Approximate values from a learned model:

ML-DFT (r2SCAN) predicts that a neutral vacant O site in orthorhombic InScO3 (space group No. 62) has a change in net magnetic moment per vacancy of -0.003 Bohr magnetons. ML-DFT (r2SCAN) gives a neutral vacant Ti site in tetragonal YTiO2 (space group No. 129) a change in net magnetic moment per vacancy of 1.213 Bohr magnetons. ML-r²SCAN+rVV10 predicts that a neutral vacant Ge site in triclinic BaNi3Sn3Ge3Te22 (space group No. 2) has a change in net magnetic moment per vacancy of 0.005 Bohr magnetons. ML-DFT (r2SCAN) gives a neutral vacant S site in monoclinic K3SiS3 (space group No. 12) a change in net magnetic moment per vacancy of 0.000 Bohr magnetons. ML-r²SCAN+rVV10 predicts that a neutral vacant Mn site in monoclinic La3MnAlIn7W8 (space group No. 11) has a change in net magnetic moment per vacancy of 2.477 Bohr magnetons. ML-DFT (PBEsol) predicts that a neutral vacant Pd site in rhombohedral BaPdNi2 (space group No. 166) has a change in net magnetic moment per vacancy of 0.001 Bohr magnetons. ML-DFT (r2SCAN) predicts that a neutral vacant O site in monoclinic Zn3PbTi4O12 (space group No. 6) has a change in net magnetic moment per vacancy of -0.001 Bohr magnetons. ML-DFT (r2SCAN) predicts that a neutral vacant vanadium site in hexagonal Sc3AlV2 (space group No. 194) has a change in net magnetic moment per vacancy of 2.082 Bohr magnetons. ML-DFT (r2SCAN) gives a neutral vacant O site in triclinic Ge3TiO8 (space group No. 1) a change in net magnetic moment per vacancy of -0.006 Bohr magnetons. ML-DFT (r2SCAN) predicts that a neutral vacant Ir site in rhombohedral IrPd2Ag (space group No. 166) has a change in net magnetic moment per vacancy of 0.005 Bohr magnetons. ML-r²SCAN+rVV10 gives a neutral vacant Se site in orthorhombic VGeSe (space group No. 71) a change in net magnetic moment per vacancy of 0.011 Bohr magnetons. ML-r²SCAN+rVV10 gives a neutral Se vacancy in Rb2Ga2Ni3Se6 (space group Cm) a change in net magnetic moment per vacancy of 0.006 Bohr magnetons. ML-DFT (r2SCAN) gives a neutral Nb vacancy in Ba9MgNb9Ru4 (space group C2) a change in net magnetic moment per vacancy of 0.084 Bohr magnetons. ML-DFT (r2SCAN) predicts that a neutral vacant N site in orthorhombic CrHf6N4 (space group No. 63) has a change in net magnetic moment per vacancy of 0.005 Bohr magnetons. ML-DFT (r2SCAN) gives a neutral vacant Te site in tetragonal Sc5Nb3SiTe8 (space group No. 111) a change in net magnetic moment per vacancy of 0.002 Bohr magnetons. ML-DFT (r2SCAN) gives a neutral vacant C site in hexagonal Ti2InC (space group No. 194) a change in net magnetic moment per vacancy of 0.003 Bohr magnetons. ML-DFT (r2SCAN) gives a neutral vacant Cu site in monoclinic Cu21Mo11Ge4S40 (space group No. 5) a change in net magnetic moment per vacancy of 0.003 Bohr magnetons. ML-DFT (r2SCAN) predicts that a neutral vacant N site in trigonal Na7YTi2N6 (space group No. 162) has a change in net magnetic moment per vacancy of 0.954 Bohr magnetons. ML-DFT (r2SCAN) predicts that a neutral O vacancy in LaHfSbO6 (space group P21/m) has a change in net magnetic moment per vacancy of 0.003 Bohr magnetons. ML-r²SCAN+rVV10 gives a neutral Sr vacancy in Sr8Sn3Te11 (space group Pccn) a change in net magnetic moment per vacancy of -0.002 Bohr magnetons. ML-hybrid DFT (HSE06) gives a neutral O vacancy in Li2TiTeO6 (space group R3) a change in net magnetic moment per vacancy of -0.003 Bohr magnetons. ML-DFT (r2SCAN) gives a neutral vacant O site in tetragonal Ba3HfO5 (space group No. 140) a change in net magnetic moment per vacancy of 0.004 Bohr magnetons. ML-DFT (r2SCAN) predicts that a neutral vacant Ge site in orthorhombic LiSr2AlGe2 (space group No. 72) has a change in net magnetic moment per vacancy of 0.000 Bohr magnetons. ML-DFT (r2SCAN) gives a neutral vacant O site in tetragonal UAlO4 (space group No. 88) a change in net magnetic moment per vacancy of 1.757 Bohr magnetons.